Task: estimate the ML-r2SCAN result for Cr6Co2CuSe3S9 (Pmm2).
Answer: ΔE$_f$ -0.83 eV atom⁻¹

Q: What does an ML model of a dielectric-dependent hybrid+SOC give for the SrHfO$_3$/YLuO$_3$ interface (substrate: Ba$_{0.5}$Sr$_{0.5}$TiO$_3$(001)) (remark: this method failed a lab check)?
A: The barrier height for holes going from SrHfO$_3$ to YLuO$_3$ is -0.95 eV.